ML estimates for real and hypothetical materials (not calculations).

Compound & Symmetry & Method & Centroid of the phonon DOS [cm^-1] \\
\hline
Na4Zn(NH2)6 & C2221 & ML-DFT-r2SCAN & 982 \\